{"compound": "Zr2GeMo13O44", "space_group": "C2", "system": "neutral oxygen monovacancy (VO), O-rich growth conditions", "method": "ML-r2SCAN", "E_form [eV]": 3.03}
{"compound": "ordered AgAlSe0.5S1.5", "space_group": "C2", "system": "neutral silver monovacancy (VAg), Ag-rich growth conditions", "method": "ML-r2SCAN+rVV10", "E_form [eV]": 1.09}
{"compound": "Fe5Sr2Li5O12", "space_group": "C2", "system": "neutral oxygen monovacancy (VO), O-rich growth conditions", "method": "ML-r2SCAN+U", "E_form [eV]": 3.80}
{"compound": "YTaN2", "space_group": "P-6m2", "system": "neutral nitrogen monovacancy (VN), N-rich growth conditions", "method": "ML-r2SCAN", "E_form [eV]": 4.23}
{"compound": "Nb3NSi3", "space_group": "Cmcm", "system": "neutral nitrogen monovacancy (VN), N-rich growth conditions", "method": "ML-r2SCAN", "E_form [eV]": 1.93}
{"compound": "MgSiN2", "space_group": "Pna21", "system": "neutral Mg vacancy, Mg-rich", "method": "ML-r2SCAN", "E_form [eV]": 6.76}
{"compound": "PtAgRbSe5", "space_group": "P21/m", "system": "neutral selenium monovacancy (VSe), Se-rich growth conditions", "method": "ML-r2SCAN", "E_form [eV]": 0.77}
{"compound": "Hf7ScCo5NiSn", "space_group": "Immm", "system": "neutral Ni vacancy, Ni-rich", "method": "ML-r2SCAN", "E_form [eV]": 1.66}
{"compound": "FeScCuO4", "space_group": "Imma", "system": "neutral iron monovacancy (VFe), Fe-rich growth conditions", "method": "ML-r2SCAN+U", "E_form [eV]": 6.18}
{"compound": "AlNb3C", "space_group": "Cmcm", "system": "neutral carbon monovacancy (VC), C-rich growth conditions", "method": "ML-r2SCANh", "E_form [eV]": 2.61}
{"compound": "ZrPb3", "space_group": "Pm", "system": "neutral Zr vacancy, Zr-rich", "method": "ML-r2SCAN", "E_form [eV]": 1.20}
{"compound": "La2LiS3", "space_group": "P-3m1", "system": "neutral lithium monovacancy (VLi), Li-rich growth conditions", "method": "ML-r2SCAN", "E_form [eV]": 1.27}
{"compound": "Mg4CN4", "space_group": "P-1", "system": "neutral N vacancy, N-rich", "method": "ML-r2SCAN", "E_form [eV]": 3.17}
{"compound": "TiCrSe4", "space_group": "P2/m", "system": "neutral selenium monovacancy (VSe), Se-rich growth conditions", "method": "ML-r2SCAN", "E_form [eV]": 0.96}
{"compound": "LaZr12In3", "space_group": "P4/mmm", "system": "neutral La vacancy, La-rich", "method": "ML-r2SCAN", "E_form [eV]": 2.12}
{"compound": "CuAl2P3", "space_group": "Cc", "system": "neutral Cu vacancy, Cu-rich", "method": "ML-r2SCAN", "E_form [eV]": 1.61}
{"compound": "NbRaO3", "space_group": "Pm-3m", "system": "neutral oxygen monovacancy (VO), O-rich growth conditions", "method": "ML-r2SCAN", "E_form [eV]": 6.91}
{"compound": "HgPd2S3", "space_group": "P1", "system": "neutral Pd vacancy, Pd-rich", "method": "ML-r2SCAN", "E_form [eV]": 1.97}
{"compound": "Be7Si2O11", "space_group": "P21", "system": "neutral silicon monovacancy (VSi), Si-rich growth conditions", "method": "ML-r2SCAN", "E_form [eV]": 14.21}
{"compound": "Fe3ZrN", "space_group": "Pm-3m", "system": "neutral nitrogen monovacancy (VN), N-rich growth conditions", "method": "ML-r2SCAN", "E_form [eV]": 1.87}
{"compound": "K4LiCe3Se8", "space_group": "R-3m", "system": "neutral Li vacancy, Li-rich", "method": "ML-r2SCAN+rVV10", "E_form [eV]": 2.52}
{"compound": "ZnRb5GeBr3", "space_group": "Cmcm", "system": "neutral zinc monovacancy (VZn), Zn-rich growth conditions", "method": "ML-r2SCAN", "E_form [eV]": 0.83}
{"compound": "Fe", "space_group": "P4132", "system": "neutral iron vacancy (VFe), Fe-rich growth conditions", "method": "ML-r2SCAN", "E_form [eV]": 1.74}
{"compound": "IrPr4LiO8", "space_group": "Cmmm", "system": "neutral oxygen monovacancy (VO), O-rich growth conditions", "method": "ML-r2SCAN", "E_form [eV]": 4.03}